Estimates for ideal, clean interfaces

At the surrogate r²SCAN+rVV10 level, the tetragonal Zr3Te(110)/cubic ZrOS(110) interface (remark: this method failed a lab check: work of separation) shows a work of separation (WoS) of 2.65 J m⁻².